Surrogate-model predictions

Task: estimate the estimated r2SCAN+rVV10 result for ZrMo2O8(001)/TmOI(001).
Answer: work of separation 0.2 J/m2

Q: What does estimated r2SCAN+rVV10 give for CdSnP2(101)/HfSiO4(100)?
A: The work of separation is 0.7 J/m2.

Q: What does estimated r2SCAN+rVV10 give for Zr3GeO8(103)/Ba4Sb2O(101)?
A: The work of separation is 1.9 J/m2.

Task: estimate the estimated r2SCAN+rVV10 result for Pd2B(101)/Ni2In3(10-10).
Answer: work of separation 2.7 J/m2